Estimated by a model fitted to DFT

ML-HSE06 gives a single W atom replacing In and substitutional Na on the In site on neighbouring sites in zinc-blende InP (F-43m) a binding energy in the neutral charge state of 2.75 eV.
surrogate HSE06 gives a single Ga atom replacing Al paired with Mo occupying one Al site at nearest-neighbour distance in theta-Al2O3 an equilibrium binding energy at mid-gap of -0.05 eV.
estimated HSE06 gives a Bi atom occupying a Ge site next to a N atom at an interstitial site in germanium a fixed-charge binding energy (q = 0) of 0.75 eV.
surrogate HSE06 predicts that Si on Hf's site next to interstitial Na in monoclinic HfO2 has a Fermi-level-dependent binding energy at the conduction band's bottom of 1 eV.
ML-estimated HSE06 gives La on Sr's site next to Te on O's site in tetragonal SrTiO3 a complex binding energy with E_F at the host's own trapped hole's level of -0.21 eV.
ML-predicted HSE06 predicts that the H_i-Na_i pair in silicon has an association energy for H_i(+1) + Na_i(+1) → H_i–Na_i(+2) of -0.32 eV.
ML-predicted HSE06 predicts that a platinum atom occupying a silicon site paired with silicon replacing a carbon atom in 4H-SiC has a binding energy (positive if they attract) (Fermi level at the conduction band's bottom) of 0.73 eV.
ML-predicted HSE06 gives an extra Cu atom between lattice sites paired with a single Cu interstitial at nearest-neighbour distance in cubic In2O3 a binding energy in the neutral charge state of 0.1 eV.
surrogate HSE06 gives F on O's site next to interstitial Be in monoclinic ZrO2 (P21/c) a fixed-charge binding energy for F_O(+1) + Be_i(0) → F_O–Be_i(+1) of 0.12 eV.
ML-predicted HSE06 gives one O atom in an interstitial position adjacent to S on the Si sublattice in SiGe, ordered as zinc blende (the real alloy is random) a E_B (neutral) of 0.51 eV.
surrogate HSE06 gives a single Sb atom replacing Hf next to Cu substituting for Hf in HfZrO4 (Pc) (an ordered alloy) a binding energy (attraction positive) for Cu_Hf(-1) + Sb_Hf(+1) → Cu_Hf–Sb_Hf(0) of 0.49 eV.
ML-predicted HSE06 gives the Se vacancy next to a F_i interstitial in 2H-WSe2 a binding energy (positive if they attract) (Fermi level at the valence band's top) of 0.77 eV.
ML-estimated HSE06 gives the nearest-neighbour configuration of substitutional Sc on the Si site and Ba occupying one Si site in α-quartz SiO2 (P3221) a fixed-charge binding energy for Ba_Si(0) + Sc_Si(0) → Ba_Si–Sc_Si(0) of 2.04 eV.
estimated HSE06 gives the first-neighbour pair formed by the Ta_Mo substitutional defect and a single La atom replacing Mo in bulk 2H-MoS2 a binding energy (positive if they attract) (La_Mo(-1) + Ta_Mo(-1) → La_Mo–Ta_Mo(-2)) of -0.48 eV.
surrogate HSE06 gives a N atom at an interstitial site beside Al in place of one C atom in C (Fd-3m) a binding energy (positive if they attract) (between neutral defects) of 3 eV.
ML-HSE06 gives Se substituting for O immediately neighbouring one Ta atom in place of a host Hf atom in HfSiO4 (I41/amd) a pair binding energy for a Fermi level at the conduction band's bottom of 0.57 eV.